an ML model of the study of adsorption in HSE06+D4 (starting from r²SCAN's structures) gives the (121) surface of BaZnSi in Pnma an adsorption energy of F by HSE06+D4 of -2.30 eV.
ML-BEEF-vdW, on RPBE's structures predicts that the FrRu2P2 (103) surface in P4/nmm, No. 129 has an adsorption energy of CO by BEEF-vdW of -1.87 eV.
ML-RPBE gives the Pd3Se4 (100) surface in C2/m, No. 12 an adsorption energy of COOH by RPBE of 0.26 eV.
an ML model of the study of adsorption in HSE06+D4 (starting from r²SCAN's structures) predicts that the TiTa5N4 (11-2) surface in C2/m, No. 12 has an adsorption energy of N by HSE06+D4 of -3.36 eV.
ML-DFT (r2SCAN) gives the (010) surface of AuGeTe in Pca21 an adsorption energy of S by r2SCAN of 0.58 eV.
an ML model of the study of adsorption in HSE06 (starting from r²SCAN's structures) predicts that the Ni6B5 (001) surface in C2/c, No. 15 has an adsorption energy of CO by HSE06 of -1.34 eV.
an ML model of the study of adsorption in HSE06 (starting from r²SCAN's structures) predicts that the (110) surface of SrLaAlO4 in I4mm has an adsorption energy of S by HSE06 of 0.01 eV.
ML-DFT (r2SCAN) predicts that the (10-12) surface of CaTl2Ga3 in P6/mmm has an adsorption energy of NH3 by r2SCAN of -0.70 eV.
ML-RPBE predicts that the (010) surface of MnZn6Pt5 in Cmmm has an adsorption energy of O by RPBE of 0.78 eV.
ML-RPBE gives the Sc5InAl2 (110) surface in I4/mcm, No. 140 an adsorption energy of O by RPBE of -3.37 eV.
ML-RPBE gives the (11-24) surface of LaSc2N3 in P63/mmc an adsorption energy of O by RPBE of -0.69 eV.
an ML model of the study of adsorption in HSE06 (starting from r²SCAN+rVV10's structures) predicts that the (10-13) surface of TiTaN2 in P63/mmc has an adsorption energy of CO by HSE06 of -2.29 eV.
an ML model of the study of adsorption in HSE06+D4 (starting from r²SCAN's structures) gives the Ti2PdMo2 (10-17) surface in R-3m, No. 166 an adsorption energy of H by HSE06+D4 of -1.18 eV.
ML-RPBE predicts that the CaTi3Co8Si4C4 (10-11) surface in R-3m, No. 166 has an adsorption energy of H by RPBE of -0.62 eV.
ML-RPBE predicts that the SrAu2Ga3 (11-3) surface in C2/m, No. 12 has an adsorption energy of N by RPBE of 0.31 eV.
ML-RPBE predicts that the Ni3Ga2Al (10-10) surface in P6/mmm, No. 191 has an adsorption energy of H by RPBE of -0.43 eV.
ML-RPBE predicts that the (110) surface of Ba2Ag3ZnGa4 in P-4m2 has an adsorption energy of OH by RPBE of -0.94 eV.
an ML model of the study of adsorption in HSE06 (starting from r²SCAN's structures) predicts that the Sb2S7 (101) surface in P-1, No. 2 has an adsorption energy of H by HSE06 of 0.48 eV.
ML-RPBE predicts that the (11-20) surface of KNiAsO4 in R-3 has an adsorption energy of C by RPBE of 4.18 eV.
ML-DFT (r2SCAN) gives the Ca3V2O8 (01-15) surface in R-3m, No. 166 an adsorption energy of Cl by r2SCAN of 0.15 eV.
ML-RPBE gives the (101) surface of Y3Hf3Rh3Au in P4/nmm an adsorption energy of O by RPBE of -2.87 eV.
ML-RPBE gives the Mo12InGe3 (001) surface in Pmmm, No. 47 an adsorption energy of H by RPBE of -0.62 eV.
ML-RPBE predicts that the (001) surface of GeSi2O6 in C2/c has an adsorption energy of CO by RPBE of -0.47 eV.
ML-RPBE gives the S2BiTe (01-12) surface in R-3m, No. 166 an adsorption energy of O by RPBE of 1.50 eV.